Surrogate-model predictions

Ca(001) on a rock salt-structured VN(001) substrate was studied in ML-estimated r²SCAN+rVV10 (remark: this method has passed no lab check, and failed one on pairs that react), where its W_sep equals 1.47 J/m^2.
P63/mmc TiSe(10-10) on Pm-3m TiRe(110) was studied in ML-estimated r²SCAN+rVV10, where its W_sep equals 3.07 J/m^2.
LaGaO3(110) [Pnma] with a SrGa4O7(100) [C2/c] overlayer was studied in ML-estimated r²SCAN+rVV10, where its W_sep equals 2.23 J/m^2.
Pm-3m LaZn(110) on Pnma CaTiO3(001) was studied in ML-estimated r²SCAN+rVV10 (remark: this method failed a lab check: work of separation), where its W_sep equals 1.93 J/m^2.
Within ML-estimated r²SCAN+rVV10, TiAl(101) [P4/mmm] with a CuAl2(211) [I4/mcm] overlayer is found to have a W_sep of 3.1 J/m^2.
Al(111) on a rock salt-structured TiC(110) substrate was studied in ML-estimated r²SCAN+rVV10 (remark: this method has passed no lab check, and failed one on pairs that react), where its W_sep equals 3.76 J/m^2.
Fm-3m Na2Te(110) on I4/mmm Ba4Sb2O(001) was studied in ML-estimated r²SCAN+rVV10, where its W_sep equals 0.42 J/m^2.
Within ML-estimated r²SCAN+rVV10, Pd7Se4(010) [P21212] with an Y3Ge4(001) [Cmcm] overlayer is found to have a W_sep of 3.08 J/m^2.
Cmcm ScSi(010) on Pmmn RuB2(001) was studied in ML-estimated r²SCAN+rVV10, where its W_sep equals 3.63 J/m^2.
In(101) [I4/mmm] with a TaS3(10-2) [P21/m] overlayer was studied in ML-estimated r²SCAN+rVV10, where its W_sep equals 0.37 J/m^2.
Within ML-estimated r²SCAN+rVV10, Pt3Te4(0001) [R-3m] with a Co(10-10) [P63/mmc] overlayer is found to have a W_sep of 1.67 J/m^2.
KHoS2(0001) [R-3m] with a BN(110) [F-43m] overlayer was studied in ML-estimated r²SCAN+rVV10, where its W_sep equals 0.34 J/m^2.